Estimated by a model fitted to DFT

Formula  System  Theory  Binding energy (positive = bound) for Cu_Hf[3-] + Te_O[0] ⇌ (Cu_Hf-Te_O)[3-] [eV]
monoclinic HfO₂  complex formed by substitutional copper on the hafnium site and substitutional tellurium on the oxygen site (Cu_Hf–Te_O)  estimated hybrid DFT (HSE06)  1.75